Surrogate-model predictions

Calculations on the Ti5Se4 (110)/InP (110) interface with ML-r²SCAN+rVV10 (remark: this method failed a lab check: work of separation) yield an ideal work of separation of 0.63 J/m².